Ba3Sr2Cu6Ni4P10 in P4/nmm, no. 129 by ML-DFT (r2SCAN) → solar absorptance of an opaque sample 49 %
ZnNi2F6 in P-31m, no. 162, at 300 kelvin by ML-r2SCAN+U → frequency at 50% cumulative lattice thermal conductivity 79 cm⁻¹
MnS4 in P-1 by ML-DFT (r2SCAN) → electron-polaron mass m_pol 1.5 m_e
CuNpO4 in P2_1/c, no. 14 by ML-r2SCAN+U → volume per atom 13 A^3/atom
CuRh2Ir in P4/mmm, no. 123 by ML-DFT (r2SCAN) → g(EF) 0.9 per eV per atom
Ta2NbRh in Fm-3m by ML-DFT (r2SCAN) → θ_Debye 349 K
Zr8Al15Cu5Ge4 in I-4m2, no. 119 by ML-DFT (r2SCAN) → solar absorptance of an opaque sample 44 %
C5H11NNiO7S (001) in P2_1, no. 4, from the bulk band edges by ML-hybrid DFT (HSE06) → electron affinity 2.1 eV
Zr8Si3Ni5RhW9 in C2/m by ML-DFT (r2SCAN) → small-sphere absorption in water over the 700–1350 nm range 3.9 μm²/μm³
BaCaTaN3 in C2/c, no. 15 by ML-DFT (r2SCAN) → band gap pressure coefficient -4 meV/GPa
Ag2HgGeTe2Se2 in Fmm2, no. 42 by ML-r2SCAN+rVV10 → spin-orbit-corrected formation energy per atom -0.1 eV atom⁻¹
CsNiO2 in I-4m2 by ML-r2SCAN+U → tensile modulus 47 GPa